Within ML-r2SCAN+rVV10, a-Al2O3-ZrO2-HfO2-SiO2 (15 mol% ZrO2, 15 mol% HfO2 and 3.3 mol% SiO2, balance Al2O3) (remark: a learned potential made the glass) is found to have a Young's modulus of elasticity of 156 GPa.
Within ML-r2SCAN+rVV10, a-Se50Ge35Si15 (remark: a learned potential made the glass) is found to have a Young's modulus of elasticity of 28.1 GPa.
Within ML-r2SCAN+rVV10, amorphous B35H35W21O9 at 2.177 g/cm³ (remark: a learned potential made the glass) is found to have a Young's modulus of elasticity of 190 GPa.
Within ML-r2SCAN+rVV10, amorphous P60Mo30N10 at 2.191 g/cm³ (remark: a learned potential made the glass) is found to have a Young's modulus of elasticity of 125 GPa.
Within ML-r2SCAN+rVV10, a-Sb53S20Ge16Se11 (remark: a learned potential made the glass) is found to have a Young's modulus of elasticity of 29.7 GPa.
amorphous H38Si20N31O11 at 2.102 g/cm³ was studied in ML-r2SCAN+rVV10 (remark: a learned potential made the glass), where its Young's modulus of elasticity equals 75 GPa.
Within ML-r2SCAN+rVV10, amorphous Hf84Al16 oxynitride with 50% N (remark: a learned potential made the glass) is found to have a Young's modulus of elasticity of 168 GPa.
a-SnO2-Ga2O3-In2O3-ZnO (25.3 mol% ZnO, 18.7 mol% Ga2O3 and 14.7 mol% In2O3, balance SnO2) was studied in ML-r2SCAN+rVV10 (remark: a learned potential made the glass), where its Young's modulus of elasticity equals 115 GPa.
amorphous Fe79P16Ti5 alloy was studied in ML-DFT (r2SCAN) (remark: a learned potential made the glass; the modulus is about 15% above a fully relaxed glass's), where its Young's modulus of elasticity equals 145 GPa.
Within ML-r2SCAN+rVV10, a-Nb2O5-ZrO2-Ta2O5 (39.8 mol% Nb2O5 and 16.4 mol% Ta2O5, balance ZrO2) (remark: a learned potential made the glass) is found to have a Young's modulus of elasticity of 87 GPa.
a-Te58Sn20Ge11Si11 was studied in ML-r2SCAN+rVV10 (remark: a learned potential made the glass), where its Young's modulus of elasticity equals 22.4 GPa.
Within ML-r2SCAN+rVV10, a-As58Se26Ge16 (remark: a learned potential made the glass) is found to have a Young's modulus of elasticity of 26.0 GPa.
amorphous Si46Al28Ca26 oxynitride with 18% N was studied in ML-r2SCAN+rVV10 (remark: a learned potential made the glass), where its Young's modulus of elasticity equals 101 GPa.
Within ML-r2SCAN+rVV10, a-Ge88Al12 (remark: a learned potential made the glass) is found to have a Young's modulus of elasticity of 84 GPa.
amorphous Sn40Zn33Ge17Mg10 oxide was studied in ML-r2SCAN+rVV10 (remark: a learned potential made the glass), where its Young's modulus of elasticity equals 109 GPa.
Within ML-r2SCAN+rVV10, a-Si0.51Al0.35Ba0.14OxNy (N/(N+O) = 0.22) (remark: a learned potential made the glass) is found to have a Young's modulus of elasticity of 98 GPa.